film of cubic SrTiO3(110) on cubic Si(100) by ML-r2SCAN+rVV10 with HSE06 band edges => valence band lineup (SrTiO3 measured from Si) -2.83 eV
LaTa6Mo2C8 (P-1) by ML-r2SCAN meta-GGA => E_form -0.52 eV per atom
CrB2 on Ge(001) by ML-r2SCAN with HSE06 band edges (remark: this method failed a lab check) => Schottky barrier height for electrons 0.59 eV
(110)-oriented ordered Ga0.25In0.75P surface (P-43m, No. 215) by ML-RPBE => energy of adsorption of CO (GGA-RPBE) -0.26 eV
NaRaScSi2O7 (P21/m) by ML-r2SCAN meta-GGA => high-frequency dielectric constant ε∞ (r2SCAN) 3.06
rhombohedral Bi2Te3(0001) with a hexagonal Zr5Ge3(10-10) overlayer by ML-r2SCAN+rVV10 with HSE06 band edges (remark: this method failed a lab check) => Schottky barrier height for electrons -0.57 eV
glassy 73TiO2-27MgO (mol%) by ML-r2SCAN meta-GGA (remark: a learned potential made the glass) => zero-frequency dielectric constant 25.2
intermetallic LaPd4Zn2Sn (R-3m, No. 166) by ML-r2SCAN meta-GGA => estimated band gap 0.00 eV